Approximate values: calculated results with some random noise added.

We consider Al on Zr's site next to N on O's site in monoclinic ZrO2 (P21/c), for which the approximate DFT-r2SCAN lowest energy found at a separation of 4.52 Å relative to the nearest-neighbor pair (charge state -2) is about -0.36 eV.
If you need the VBO (SrMg₂N₂ − Ba₂OTe) for a trigonal SrMg₂N₂(10-11)/tetragonal Ba₂OTe(001) heterostructure, approximate r2SCAN+rVV10 with HSE06 band edges gives about 0.95 eV.
With the approximate DFT-HSE06 functional, the segregation energy from bulk Ge for Na as an interstitial at the interface of GaAs on Ge(001) (1.55×10¹⁴ per cm²) works out to about -0.11 eV.
The approximate r2SCAN (Ansatz, unrelaxed) prediction for the n-SBH change of arsenic replacing silicon at site 2, surrounded by 1 Ti, 2 Ge and 2 Si, in an amorphous Ti₀.₅₀(Si,Ge)0.50 film contacting Si₀.₅Ge₀.₅ (sample 15) is -0.3 eV.
The short answer is that the approximate r2SCAN+rVV10 with HSE06 band edges VBO (WSSe − WTe₂) for the 2D heterostructure WTe₂/WSSe (remark: this method failed a lab check: barrier for holes) is -0.24 eV.
At the approximate r2SCAN with HSE06 band edges level, the Ec − EF at the interface for a NbRh/InGaP₂(001) Schottky contact (remark: this method failed its lab check) is 0.7 eV.
Result for interstitial Mo (Moᵢ) diffusion in zircon-type HfSiO₄ (I4₁/amd, tetragonal, 2+ charge state, unpaired electrons: 2), approximate DFT-HSE06 level, energy barrier for migration along [0 0 1]: about 1.54 eV.
Next is Ga on In's site next to a vacancy of O in bixbyite In2O3 (Ia-3), where approximate DFT-HSE06 puts the binding energy Eb for neutral pair from neutral constituents (energy cost of separating the pair) at about 0.8 eV.
According to approximate DFT-HSE06, the binding energy Eb for Fermi level at the conduction band minimum (energy cost of separating the pair) for Si on Ge's site next to Si on Ge's site in α-quartz GeO2 (P3121) equals -0.1 eV.
The approximate DFT-r2SCAN result for the Em (3D) of migration of the Ge_Zr–V_Zr pair in rock-salt ZrN (Fm-3m, cubic) is about 3.27 eV.
Here the lowest energy found at a separation of 3.9 Å relative to the nearest-neighbor pair (charge state +1) for Mg on Sc's site next to a vacancy of O in cubic Sc2O3 (Ia-3) is given by approximate DFT-r2SCAN as about 0.6 eV.
For the upper limit of the migration energy for three-dimensional diffusion of interstitial F (Fᵢ) diffusion in zircon-type ZrSiO₄ (I4₁/amd, tetragonal, 1- charge state), approximate DFT-r2SCAN yields 0.51 eV.
Note on a Na atom occupying a Sn lattice site adjacent to a F atom occupying an O lattice site (Na_Sn–F_O) in tetragonal SnO: lowest energy found at a separation of 4.41 Å relative to the nearest-neighbor pair (charge state 0) with approximate DFT-r2SCAN is about 0.1 eV.
The approximate dielectric-dependent hybrid+SOC number for the CBO (AgTa₀.₇₅Nb₀.₂₅O₃ − AgNbO₃) of AgNbO3/AgTa0.75Nb0.25O3 on PbGeO3(001) (remark: this method failed a lab check: barrier for electrons) is about 0.57 eV.
In approximate r2SCAN+rVV10, the separation work associated with η′-Cu₆Sn₅(001) with a C15 HfMo₂(110) overlayer is about 3.12 J m⁻².
The short answer is that the approximate DFT-r2SCAN upper limit of the migration energy for three-dimensional diffusion for In migration by the interstitial mechanism in Al2O3 (C2/m, θ-phase, charge +3) (remark: The r2SCAN search in the smaller supercell gave a path whose top lies 0.5 eV above this path's highest saddle in that same cell; In r2SCAN a form with the displaced host atom further from the guest, or the host further rearranged, lies up to 0.5 eV below the lowest compact form; The r2SCAN search in 100 sites also met a path whose top is at only about 0.8 eV) is about 2.15 eV.
